Estimated by a model fitted to DFT

Formula & Method & Remark & Result \\
\hline
R-3m RbYS2(0001) on P4/nmm PrOI(001) & ML-r²SCAN+rVV10 & - & work of separation (WoS) 0.15 J/m^2 \\
Pm-3m TbMg(110) on I-4 Ti3Ge(101) & ML-r²SCAN+rVV10 & - & work of separation (WoS) 2.26 J/m^2 \\
film of cubic TmAu(111) on cubic BeS(110) & ML-r²SCAN+rVV10 & this method failed a lab check: work of separation & work of separation (WoS) 1.16 J/m^2 \\
film of cubic HfRu(100) on cubic CdTe(110) & ML-r²SCAN+rVV10 & this method failed a lab check: work of separation & work of separation (WoS) 2.06 J/m^2 \\
R-3m LaCuO2(01-12) on Pnnm OsP2(001) & ML-r²SCAN+rVV10 & - & work of separation (WoS) 1.35 J/m^2 \\
film of cubic Ti$_{3}$AlN(110) on cubic RbH(110) & ML-r²SCAN+rVV10 & this method failed a lab check: work of separation & work of separation (WoS) 1.41 J/m^2 \\
film of W(100) (Pm-3n) on orthorhombic AlGaN$_{2}$(010) [wurtzite (10-10)] & ML-r²SCAN+rVV10 & this method failed a lab check: work of separation & work of separation (WoS) 3.34 J/m^2 \\
film of cubic HfN(100) on tetragonal HfSiO$_{4}$(101) & ML-r²SCAN+rVV10 & this method failed a lab check: work of separation & work of separation (WoS) 1.84 J/m^2 \\
film of orthorhombic MoO$_{3}$(100) on tetragonal BaTiO$_{3}$(110) & ML-r²SCAN+rVV10 & - & work of separation (WoS) 0.41 J/m^2 \\
film of rhombohedral LiPb(11-20) on tetragonal RuO$_{2}$(100) & ML-r²SCAN+rVV10 & - & work of separation (WoS) 1.82 J/m^2 \\
film of orthorhombic NiSb$_{2}$(010) on orthorhombic Ta$_{3}$N$_{5}$(001) & ML-r²SCAN+rVV10 & this method failed a lab check: work of separation & work of separation (WoS) 1.13 J/m^2 \\
film of hexagonal Cr$_{2}$AlC(0001) on cubic Ni$_{3}$Si(111) & ML-r²SCAN+rVV10 & - & work of separation (WoS) 5.19 J/m^2 \\
Ni(001)/TaN-terminated TaN(11−21) (ε-TaN structure) & ML-r²SCAN+rVV10 & this method has passed no lab check, and failed one on pairs that react & interfacial cleavage energy 3.47 J/m^2 \\
film of orthorhombic NiSb$_{2}$(110) on cubic Pb(100) & ML-r²SCAN+rVV10 & - & work of separation (WoS) 1.22 J/m^2 \\
film of cubic TiRu(111) on rhombohedral PrAlO$_{3}$(01-12) & ML-r²SCAN+rVV10 & this method failed a lab check: work of separation & work of separation (WoS) 2.15 J/m^2 \\
film of orthorhombic YSi(001) on hexagonal Tb(0001) & ML-r²SCAN+rVV10 & - & work of separation (WoS) 2.29 J/m^2 \\